Surrogate-model predictions

Within ML-estimated r²SCAN+rVV10, AlInAs2(001) [zincblende (100)]/Sb2Se3(101) is found to have an ideal work of separation of 0.53 J m⁻².

bcc W(110)/RhSi(110) was studied in ML-estimated r²SCAN+rVV10, where its ideal work of separation equals 4.11 J m⁻².

V2C(110)/FeNi(101) was studied in ML-estimated r²SCAN+rVV10, where its ideal work of separation equals 4.16 J m⁻².

cubic GaN(110)/BaHI(001) was studied in ML-estimated r²SCAN+rVV10, where its ideal work of separation equals 0.56 J m⁻².

Zr(0001)/MgGeAs2(110) was studied in ML-estimated r²SCAN+rVV10 (remark: this method failed a lab check: work of separation), where its ideal work of separation equals 2.6 J m⁻².

P-6m2 WN(0001) on C2/m NbTe2(20-1) was studied in ML-estimated r²SCAN+rVV10, where its ideal work of separation equals 1.89 J m⁻².

R-3m KDyS2(0001) on Fm-3m CsF(100) was studied in ML-estimated r²SCAN+rVV10, where its ideal work of separation equals 0.34 J m⁻².

ZnO(0001)A/YOF(0001) was studied in ML-estimated r²SCAN+rVV10, where its ideal work of separation equals 1.02 J m⁻².

Within ML-estimated r²SCAN+rVV10, ThIr5(0001)/VRh3(100) is found to have an ideal work of separation of 5.82 J m⁻².

I4/mmm Ba2ZnN2(101) on R-3m RbTmS2(0001) was studied in ML-estimated r²SCAN+rVV10, where its ideal work of separation equals 0.97 J m⁻².

PbS(110)/InAs(100) was studied in ML-estimated r²SCAN+rVV10, where its ideal work of separation equals 0.75 J m⁻².

the LiGaO2(010) (β-NaFeO2 structure)/Sn(100) interface was studied in ML-estimated r²SCAN+rVV10 (remark: this method failed a lab check: a work of adhesion's change between two substrates), where its ideal work of separation equals 0.86 J m⁻².